We used a machine-learned model to estimate what the named method would give for every value below; these are not calculations or measurements. Some random noise has been added.

Evaluating the binding energy (positive if they attract) (between neutral defects) for Sb on S's site next to interstitial S in 2H-WS2 (P63/mmc) with ML-HSE06 gives 0.0 eV.
Next is the defect in germanium (Ge) made by adding one Hf atom in an interstitial position to a single Zn2V defect (remark: all defects neutral), where ML-HSE06 puts the interstitial-to-cluster binding energy at 2.4 eV.
What does ML-HSE06 give for the complex binding energy (> 0 is attractive) for neutral pair from neutral constituents of a platinum interstitial defect next to an iron interstitial defect in cadmium telluride? about 1.6 eV.
The ML-r²SCAN result for the work of adhesion (energy per area to part the interface into relaxed surfaces, leaving the impurity where the energy is lower) of an overlayer of Ru(0001) on zircon-type YVO$_{4}$(100) with 4.5e14 B atoms per square centimetre at the buried interface (remark: not checked against measurements) is 0.9 J m⁻².
The segregation energy (final minus initial energy as the dopant leaves the semiconductor interior for the best interface site) obtained with ML-r²SCAN for an interface between TaB$_{2}$ and Si(001) containing one Sb atom in place of a host Si atom (remark: an idealized interface) is -0.62 eV.
For the complex binding energy (positive if bound) for neutral defects for Ru on Ge's site next to interstitial Zr in zinc-blende SiGe (F-43m, an ordered alloy), the ML-HSE06 value is 1.6 eV.
ML-HSE06 predicts the E_bind for neutral pair from neutral constituents (positive if bound) for a substitutional O impurity at the Ge site adjacent to a substitutional N impurity at the Ge site in zinc-blende SiGe (chemically ordered alloy) to be about 0.4 eV.
This section concerns the O<sub>i</sub>–Y<sub>Ge</sub> center in Ge, whose binding energy E<sub>b</sub> (neutral defects, isolated defects minus complex) in ML-HSE06 is 1.57 eV.
With ML-HSE06, the binding energy (positive if they attract) (between neutral defects) for Na in an interstitial position complexed with O in an interstitial position in α-Ge is about 0.7 eV.
Next is bismuth substituting for magnesium complexed with silver substituting for magnesium in B1 magnesium oxide, where ML-HSE06 puts the pair binding energy (> 0 is attractive) for neutral defects at 5.3 eV.
Checked the ML-r²SCAN dopant segregation energy (best interface site relative to the semiconductor interior, negative if the interface is preferred) for a single B interstitial where Ti$_{2}$N meets SiGe(001) (remark: an idealized interface) and got -2.2 eV.
ML-r²SCAN predicts the interface segregation energy (referenced to the dopant inside the semiconductor, negative if the best interface site attracts it) for substitutional As at the ErSi/Ge(001) interface (remark: an idealized interface) to be about -0.8 eV.
In the ML-HSE06 description of a complex of a Nb substitutional on Al and a vacancy on the O sublattice in alpha-Al2O3 (R-3c), the E_bind (isolated defects minus complex) for neutral pair from neutral constituents is 1.78 eV.
In the case of Cd on B's site next to interstitial Sc in BN (F-43m), the pairing energy for neutral pair from neutral constituents (energy cost of separating the pair) from ML-HSE06 is 5.6 eV.
Using ML-HSE06, we find that the binding energy of the complex (neutral defects, positive means attraction) for Zr on Si's site next to interstitial C in zinc-blende SiGe (F-43m, an ordered alloy) is 1.72 eV.
As for Bi on N's site next to La on B's site in BN (F-43m), the association energy (neutral pair from neutral constituents, > 0 is attractive) with ML-HSE06 comes out at -1.26 eV.
For reference, the ML-r²SCAN energy of segregation (dopant at the optimal interface site minus dopant in the semiconductor) for Al occupying one Si site at the interface between Ru$_{2}$Si and SiGe(001) (remark: an idealized interface) is -0.82 eV.
